At the ML-r²SCAN with HSE06 band edges level, bismuth replacing selenium in cubic RuSeS in P2₁3 (at the chemical potential limit most favorable to the defect) (remark: further charges may be stable) shows a defect formation energy E^f for a mid-gap Fermi level of 2.1 eV.

At the ML-r²SCAN with HSE06 band edges level, interstitial hydrogen in monoclinic Cs₂C₂O₄ in P2₁/c (at the chemical potential limit most favorable to the defect) (remark: further charges may be stable) shows a defect formation energy E^f for a mid-gap Fermi level of 1.8 eV.